Estimates for ideal, clean interfaces

formula & theory & remark & work of separation [J m⁻²] \\
\hline
P63/mmc Dy(10-10) on I4/mcm TiSb2(110) & estimated r²SCAN+rVV10 & - & 2.5 \\
orthorhombic V$_3$B$_4$ (001)/fcc Au (110) stack & estimated r²SCAN+rVV10 & - & 3.8 \\
cubic NbO (100)/hexagonal Tc (10$\bar{1}$1) stack & estimated r²SCAN+rVV10 & - & 4.8 \\
tetragonal Ta$_3$B$_2$ (110)/cubic Pd$_{16}$S$_7$ (110) stack & estimated r²SCAN+rVV10 & - & 4.3 \\
cubic GeTe (100)/delafossite CuCrO$_2$ (1$\bar{1}$02) stack & estimated r²SCAN+rVV10 & - & 0.7 \\
cubic Laves phase PrPt$_2$ (100)/bcc Li (100) stack & estimated r²SCAN+rVV10 & - & 2.3 \\
fluorite-type DyH$_2$ (111)/orthorhombic TaNi$_3$ (001) stack & estimated r²SCAN+rVV10 & - & 2.8 \\
orthorhombic RuB$_2$ (110)/orthorhombic P (010) stack & estimated r²SCAN+rVV10 & this method failed a lab check: work of separation & 1.3 \\
hexagonal Ti (0001)/rhombohedral RbHoS$_2$ (0001) stack & estimated r²SCAN+rVV10 & this method failed a lab check: work of separation & 0.4 \\
Sc(0001) on CaMoO4(112) (scheelite structure) & estimated r²SCAN+rVV10 & this method failed a lab check: a work of adhesion's change between two substrates & 2.9 \\
orthorhombic ZrSi (001)/trigonal SiTe$_2$ (0001) stack & estimated r²SCAN+rVV10 & - & 1.6 \\
Pbam Ti9Se2(010) on Pm-3m HfRu(100) & estimated r²SCAN+rVV10 & - & 3.7 \\